Properties predicted by machine learning (not simulated directly):

We ran ML-r2SCAN on Fe13Ga6Hf5Zn4 (Cmmm) and found that its C13 is 91 GPa.
When MgFe3In (P21/m) is calculated with ML-r2SCAN, the electronic DOS g(EF) is 0.54 per eV per atom.
We ran ML-r2SCAN on Fe2Ga3Hf10Nb3Si2 (C2/m) and found that its real part of the dielectric function at 633 nm is 2.
We ran ML-r2SCAN on Mo4Nb12PdW3 (C2) and found that its Im ε_inter at ħω = 0.5 eV is 140.
We ran ML-r2SCAN shifted to the HSE06 gap + spin-orbit coupling on AsCsIn (R3m) and found that its index of refraction at 589 nm for light polarized perpendicular to the c-axis is 3.5.
We ran ML-r2SCAN on Bi2Rh9Zn (P4/mmm) and found that its ρ0 × λ is 14 ×10⁻¹⁶ Ω m².
When Ge4La2Rh3Zn (P-4m2) is calculated with ML-r2SCAN, the first (lowest) plasmon energy is 15 eV.
When CsWSbO6 (Ima2) is calculated with ML-r2SCAN, the maximum longitudinal piezoelectric coefficient e33* is 0.7 C m⁻².
When a neutral vacancy on the oxygen sublattice (v_O) in NbO4V2 (Fd-3m) (μ_O at the O-rich limit) is calculated with ML-r2SCAN+U, the variation of the total magnetic moment is 0.0 μB.
We ran ML-r2SCAN on Ag3Au2Mg (R32) and found that its C12 is 91 GPa.
We ran ML-r2SCAN on Y6FeAg2 (Amm2) and found that its bulk modulus is 52 GPa.
We ran ML-r2SCAN on AsIn4Lu3 (I41/acd) and found that its imaginary part of the dielectric function at 633 nm is 21.
We ran ML-r2SCAN+rVV10 on Li2MnOSe3 (P21) and found that its atomisation energy per atom is 3.7 eV per atom.
When Mg9SrY2 (R-3m) is calculated with ML-r2SCAN, the C44 is 24 GPa.
We ran ML-r2SCAN+rVV10 on AlHoSe3 (Pm) and found that its Debye temp. (from avg. phonon frequency) is 322 K.
We ran ML-r2SCAN+U on Ba3Mo2O7 (Fmmm) and found that its FM stabilisation energy against the most favourable competing order is -98 meV per magnetic atom.
When Li3Se4Ta (P-43m) is calculated with ML-r2SCAN, the maximum squared thickness-shear coupling factor is 3 %.
When Sb4Si2Sr3 (P21/c) is calculated with ML-r2SCANh, the atomic volume is 32 Å^3/atom.
We ran ML-r2SCAN+U on the CaCs2N4O12(010) surface (P-1) and found that its energy of occupied surface states above the valence band maximum is 0.27 eV.
When La3N8NbSc3 (R-3m) is calculated with ML-r2SCAN, the C12 is 103 GPa.
When GaPt6Sn5Zr (P-6m2) is calculated with ML-r2SCAN, the C13 is 106 GPa.
When Al on Ti's site in TiO2 (Pbcn) is calculated with ML-r2SCAN with HSE06 band edges (remark: further charges may be stable), the (0/-) acceptor level below the conduction band is 3.4 eV.
When CrIrPtV (P-1) is calculated with ML-r2SCAN, the transverse sound velocity is 2.9 km s⁻¹.
When a hydrogen interstitial defect (H_i) in Cu2NaPSe4 (I-42m) (Δμ at the growth limit of lowest defect ΔHf) is calculated with ML-r2SCAN with HSE06 band edges (remark: further charges may be stable), the defect formation energy of the +1 charge state for EF at the valence band edge is 0.9 eV.